Surrogate-model predictions for materials that may not exist (not calculations):

Br₃K₅O₂Rb₂ (space group I4/mmm, tetragonal), missing K atom
functional: ML-HSE
remark: further charges may be stable
transition level ε(0/1+) measured from the VBM: 0.2 eV

αII-O₅PV, interstitial Si
functional: ML-HSE
remark: further charges may be stable
transition level ε(0/1+) measured from the VBM: 2.6 eV